Machine-learning estimates, not calculations

formula	symmetry	case	method	remark	result
theta-aluminium oxide	#12	Se_O-V_Al pair	ML-predicted HSE	-	binding energy (positive if they attract) (between neutral defects) 5.21 eV
zincblende zinc(II) sulfide	#216	P_S-Re_Zn pair	estimated HSE	shallow levels aren't counted	transition level above valence band (0/-1) 2.97 eV
β-silicon nitride	#176	P_N-Si_N pair	ML-estimated HSE	shallow levels aren't counted	transition level above valence band (-1/-3) 5.41 eV
wurtzite beryllia	-	N_O-Se_O pair	ML-predicted HSE	-	binding energy (positive if they attract) (N_O(+1) + Se_O(+2) → N_O–Se_O(+3)) 0.54 eV
bixbyite indium sesquioxide	#206	Ga_In-Y_In pair	ML-predicted HSE	shallow levels aren't counted	transition level below conduction band (+1/0) 2.26 eV
wurtzite gallium(III) nitride	#186	Cu_i-Ga_i pair	estimated HSE	-	binding energy (positive if they attract) (between neutral defects) 1.75 eV
2H-tungsten disulphide	#194	Cu_i-H_i pair	ML-predicted HSE	-	binding energy (positive if they attract) (Cu_i(+1) + H_i(-1) → Cu_i–H_i(0)) 1.41 eV
ferroelectric orthorhombic hafnium dioxide	-	Lu_Hf-Co_i pair	ML-predicted HSE	shallow levels aren't counted	transition level above valence band (-3/-4) 5.97 eV
magnesia	#225	V_O-F_i pair	surrogate HSE	-	binding energy (positive if they attract) (between neutral defects) 4.19 eV
h-boron nitride	-	Ni_B-Cu_i pair	ML-predicted HSE	-	binding energy (positive if they attract) (between neutral defects) 4.83 eV
rutile germanium oxide	#136	S hopping between interstitial positions, q = +4	surrogate HSE	-	migration barrier 1.7 eV
wurtzite zinc(II) oxide	-	Cl_O-Cu_i pair	ML-HSE	-	binding energy (positive if they attract) (Cl_O(+1) + Cu_i(+2) → Cl_O–Cu_i(+3)) -1.02 eV
IGZO	#10	Ga_Zn-Na_Zn pair, an ordered alloy	ML-predicted HSE	-	binding energy (positive if they attract) (Ga_Zn(+1) + Na_Zn(-1) → Ga_Zn–Na_Zn(0)) 0.45 eV
tetragonal strontium titanium oxide	#140	Y hopping between interstitial positions, q = +3	ML-estimated HSE	-	migration barrier 1.64 eV
zircon (ZrSiO4)	-	La_Zr-Cu_i pair	estimated HSE	-	binding energy (positive if they attract) (between neutral defects) 5.81 eV
diamond-cubic germanium	#227	Sb hopping between interstitial positions, q = +1	surrogate r²SCAN	-	migration barrier 0.83 eV
cubic Y2O3	Ia-3	C on Y's site next to Ca on Y's site	estimated HSE	-	binding energy (positive if they attract) (C_Y(-3) + Ca_Y(-1) → C_Y–Ca_Y(-4)) -0.38 eV
zincblende gallium(III) phosphide	#216	Sb hopping between interstitial positions, q = +1	ML-estimated HSE	-	migration barrier 0.92 eV
monoclinic zirconium oxide	#14	Y_Zr-Fe_i pair	ML-HSE	shallow levels aren't counted	transition level above valence band (0/-1) 3.93 eV
tetragonal rutile stannic oxide	-	Sr_Sn-Te_O pair	ML-HSE	-	binding energy (positive if they attract) (Sr_Sn(-2) + Te_O(+2) → Sr_Sn–Te_O(0)) 2.55 eV
ZnSe	F-43m	Te migration by the vacancy mechanism, zinc-blende, on Se's site, paired with a vacancy of Se, charge +2	ML-HSE	-	migration barrier 1.89 eV
hafnium orthosilicate	#141	La_Hf-Sr_Si pair	surrogate HSE	shallow levels aren't counted	transition level above valence band (0/-1) 1.22 eV
zincblende SiGe	-	N_Ge-C_i pair, an ordered alloy	ML-predicted HSE	-	binding energy (positive if they attract) (N_Ge(-1) + C_i(0) → N_Ge–C_i(-1)) 2.55 eV
fluorite calcium fluoride	-	Na_Ca-P_F pair	surrogate HSE	shallow levels aren't counted	transition level above valence band (0/-1) 4.56 eV